Formula; Space group; Case; Functional; Remark; Result
ZrCu₅/AlGaAs₂(001); -; -; ML-DFT-r2SCAN; -; energy per unit interface area 0.56 J/m²
amorphous Si66Ge27Fe7 oxide; -; -; ML-r2SCAN with HSE06's shift; "a learned potential made the glass; this method failed a lab check"; estimated optical band gap Eg from the Tauc plot 5.67 eV
Hf₂GeTe₂; P3̄c1; (0001) slab; ML-r2SCAN+rVV10; -; E_surf 0.16 J/m²
HfTiO4; P-1; Cl on O's site, in the growth that favours it most; ML-r2SCAN with HSE06 band edges; further charges may be stable; formation energy for EF in the middle of the band gap 0.77 eV